| compound | symmetry | system | functional | remark | result |
|---|---|---|---|---|---|
| Cd4KSeTe7YZn2 | P-1 | - | ML-r2SCAN+rVV10 | - | formation enthalpy -0.8 eV/atom |
| a-La2O3-SiO2-Sc2O3 (molar ratio 48.1:47.3:4.6) | - | - | an ML model of a learned potential | - | density (d) 5.2 g/cm^3 |
| a-Bi2O3-MgO-In2O3-Ta2O5 (molar ratio 37.6:40:13.6:8.8) | - | - | ML-r2SCAN+rVV10 | a learned potential made the glass | mass per unit volume 7.4 g/cm^3 |
| Ba2(SO4)2·H2O | P3_1 | - | ML-r2SCAN+U and PBEsol+U | - | high-frequency dielectric constant 2.6 |
| Hf3HgN | P-3m1 | (01-12) slab | ML-r2SCAN | - | work function 3.9 eV |
| GeOF2 | C2/m | - | ML-HSE06 | - | predicted E_gap 6.1 eV |
| BaCaGe | P4/nmm | Ge vacancy | ML-r2SCAN with HSE06 band edges | further charges may be stable | donor level (+/0) above Ev 0.6 eV |
| BaNaS3Tm | P2_1/c | - | ML-r2SCAN+rVV10 | without LO-TO splitting | top zone-centre optical mode 305 cm⁻¹ |
| BiIMn2 | I-42d | interstitial H (H_i) | an ML model of the study of a defect (r2SCAN+rVV10, against HSE06's band edges) | further charges may be stable | E_form (mid-gap Fermi level, growth conditions favoring the defect) 1.1 eV |
| Ni2FeTaO6 | R3 | - | ML-r2SCAN+U | - | bulk modulus B0 201 GPa |
| Ba0.5Sr0.5ZrO3/PbZr0.5Sn0.5O3 on SrTiO3(001) | - | - | an ML model of a dielectric-dependent hybrid + SOC | this method failed a lab check | ΔEv (Ba0.5Sr0.5ZrO3 relative to PbZr0.5Sn0.5O3) -1.0 eV |
| CdC6N2H4Br2 | Pmc2_1 | - | ML-HSE06 | - | predicted E_gap 3.1 eV |
| Cu2GeSe3 | Imm2 | Cu/Ge site exchange, charge: 0 | ML-r2SCAN | - | defect formation energy E_form of a closely spaced antisite pair 1.2 eV |
| InMnSc | Imma | In/Mn site exchange, charge: 0 | ML-r2SCAN | - | defect formation energy E_form of a closely spaced antisite pair 0.2 eV |
| HfN4Sr2Zr | P4mm | - | ML-r2SCAN | - | me* 0.4 mₑ |
| C10H12N8S2Zn | C2/c | (71-1) slab | ML-r2SCAN+rVV10 | - | IP 6.1 eV |
| CuS6Sc7 | R-3 | (21-34) slab | ML-RPBE | - | OH adsorption energy (RPBE) -1.5 eV |
| Ba2CaIn3Sn4 | P-4m2 | (100) slab | ML-r2SCAN | - | work function 3.5 eV |
| C3In5N | P6_3mc | (11-20) slab, from the bulk band edges | ML-r2SCAN | - | IP 4.2 eV |
| a-Mg0.6La0.4O1.2–InAs interface | - | - | ML-r2SCAN with hybrid band edges | a learned potential made the glass; this method failed a lab check | ΔEc (Mg0.6La0.4O1.2 relative to InAs) 3.2 eV |
| Cu2NiO4Sn | P2/m | - | ML-r2SCAN+U | - | effective mass of holes 2.3 mₑ |
| Li3MnSe9Ti2Tl3 | P2_1/m | - | ML-r2SCAN | - | me* 1.6 mₑ |
| Ge3K2Se9Sr14 | R3 | neutral Se-site vacancy (VSe), selenium chemical potential at its upper limit | ML-r2SCAN+rVV10 | - | formation enthalpy 5.1 eV |
| cubic MgO (100) grown on rhombohedral CaUO4 (01-12) | - | - | ML-r2SCAN+rVV10 with HSE06 band edges | - | ΔEv (MgO relative to CaUO4) 0.9 eV |